Rough figures, taken from calculations and perturbed at random.

For the complex formed by a substitutional Se atom and the F interstitial in diamond cubic silicon (Fd-3m), we find the approximate HSE06 E_bind (neutral defects, positive = bound) to be about 1.54 eV.
Using approximate HSE06, we find that the E_bind (neutral defects, positive = bound) for the complex formed by a substitutional As atom and a substitutional B atom in α-germanium is 1.20 eV.
In approximate HSE06, the E_bind (neutral defects, positive = bound) associated with the complex formed by a N atom occupying an O lattice site and an Y atom occupying a Ti lattice site in anatase titanium dioxide (I4₁/amd) is 1.7 eV.
The approximate HSE06 result for the E_bind (neutral defects, positive = bound) of the complex formed by a Ca atom occupying a Ga lattice site and a S atom occupying a N lattice site in wurtzite gallium nitride is about 3.42 eV.
